Machine-learning estimates, not calculations

{"compound": "Ge", "space_group": "Fd-3m", "system": "Te migration by the vacancy mechanism, diamond-cubic, on Ge's site, paired with a vacancy of Ge, charge -1", "method": "estimated HSE06", "migration barrier [eV]": 1.18}
{"compound": "zinc-blende BN", "system": "Co hopping between interstitial positions, singly positive", "method": "surrogate HSE06", "migration barrier [eV]": 1.74}
{"compound": "3C-CSi", "system": "vacancy-assisted diffusion of substitutional W on Si sites, doubly negative", "method": "ML-predicted r2SCAN", "migration barrier [eV]": 4.01}
{"compound": "polar orthorhombic HfO2", "system": "vacancy-assisted diffusion of substitutional As on O sites, triply positive", "method": "ML-estimated HSE06", "migration barrier [eV]": 1.88}
{"compound": "corundum Al2O3", "system": "Sb hopping between interstitial positions, singly positive", "method": "estimated r2SCAN", "migration barrier [eV]": 2.07}
{"compound": "Al", "system": "vacancy-assisted diffusion of substitutional N on Al sites", "method": "surrogate r2SCAN", "migration barrier [eV]": 1.53}
{"compound": "AsGa", "system": "vacancy-assisted diffusion of substitutional Mn on Ga sites, doubly negative", "method": "estimated r2SCAN", "migration barrier [eV]": 2.12}
{"compound": "Si2N2O", "space_group": "Cmc21", "system": "Te migration by the interstitial mechanism, orthorhombic, charge 0", "method": "surrogate HSE06", "migration barrier [eV]": 0.81}